ML estimates for possibly hypothetical materials

Calculations on a neutral F vacancy defect (Vac_F) in AsSF3 (space group P2_1/c, monoclinic) (under fluorine-rich conditions) with ML-r2SCAN+rVV10 yield an E_f of 3.27 eV.
Calculations on IrV on amorphous HfO2 with ML-DFT-r2SCAN (remark: a learned potential made the glass; this method failed a lab check) yield an effective work function of 4.17 eV.
Calculations on trigonal SrMg2N2(0001) with a hexagonal Sr(0001) overlayer with ML-r2SCAN+rVV10 with HSE06 band edges (remark: this method failed a lab check) yield an Ec − EF at the interface of 1.16 eV.
Calculations on La6As3SeS2 (space group C2/m, monoclinic) with ML-r2SCAN+rVV10 yield a bare plasma frequency ωpl of 3.87 eV.
With ML-DFT-r2SCAN, we obtain for the (10-10) facet of Nb7Ge3 (space group P6_3/mmc, hexagonal) a ΔE_ads(OH) at the r²SCAN level of -2.20 eV.
With ML-DFT-r2SCAN, we obtain for a single Ag ↔ Y site swap in Ag17Y2 (space group R-3m, rhombohedral) (charge: 0) a defect formation energy E_form of a closely spaced antisite pair of 1.09 eV.
Calculations on amorphous Si49B26P25 oxide with ML-r2SCAN+rVV10 (remark: a learned potential made the glass) yield a density of 2.23 g/cm^3.
Calculations on the (401) surface of YZr5N4 (space group C2/m) with ML-DFT-r2SCAN yield a work function φ of 3.12 eV.
Calculations on V5SiGeW5 (space group I4/mmm) with ML-DFT-r2SCAN yield a bare plasma frequency ωpl of 3.61 eV.
With ML-DFT-r2SCAN, we obtain for Lu3BiTe2S10 (space group P2_1, monoclinic) an optical dielectric constant of 8.4.
Calculations on Ni3Zn2As (space group R-3m, rhombohedral) with ML-DFT-r2SCAN yield a formation energy of -0.18 eV per atom.
With ML-r2SCAN+rVV10 with HSE06 band edges, we obtain for a Cl-on-Se substitution (Cl_Se) in BiAl2Se4 (space group P4/nnc, tetragonal) (under the most favorable growth conditions for the defect) (remark: further charges may be stable) a defect formation energy at mid-gap of 0.69 eV.
Calculations on the (105) facet of SrSn4Se5 (space group Immm, orthorhombic) (from the bulk band edges) with ML-r2SCAN+rVV10 yield an ionization potential of 3.85 eV.
With ML-r2SCANh, we obtain for Ca5Hf3CdO12 (space group C2/c, monoclinic) an optical dielectric constant of 3.60.
Calculations on amorphous La65Zr27Sc8 oxide with ML-r2SCAN+rVV10 (remark: a learned potential made the glass) yield a modulus of elasticity in tension of 94 GPa.
With ML-r2SCAN+rVV10, we obtain for the (110) facet of Ba16Y3GaAs3N (space group Pmm2, orthorhombic) a work function φ of 2.39 eV.